{"formula": "Zr30.7Ti2.7O66.7 glass", "xc": "ML-r2SCAN", "remark": "a learned potential made the glass", "static dielectric constant": 24.4}
{"formula": "amorphous Si65Mg29Al6 oxide", "xc": "ML-r2SCAN", "remark": "a learned potential made the glass", "static dielectric constant": 5.71}
{"formula": "ZrTeS glass (atomic ratio Zr:Te:S = 19:52:29)", "xc": "ML-r2SCAN", "remark": "a learned potential made the glass", "static dielectric constant": 23.7}
{"formula": "Hf29.4Mg4.2Y1.4O65 glass", "xc": "ML-r2SCAN", "remark": "a learned potential made the glass", "static dielectric constant": 18.6}
{"formula": "YSiNH glass (atomic ratio Y:Si:N:H = 13:65:5:17, ρ = 2.295 g/cm³)", "xc": "ML-r2SCAN", "remark": "a learned potential made the glass", "static dielectric constant": 16.5}
{"formula": "amorphous Al32Lu28Hf20Ni20 oxide", "xc": "ML-r2SCAN", "remark": "a learned potential made the glass", "static dielectric constant": 13.7}
{"formula": "Ga13.3Ge11.1Zr8.1Zn4.4O63 glass", "xc": "ML-r2SCAN", "remark": "a learned potential made the glass", "static dielectric constant": 12.6}
{"formula": "Ta15La13.3Al5.8O66 glass", "xc": "ML-r2SCAN", "remark": "a learned potential made the glass", "static dielectric constant": 19.2}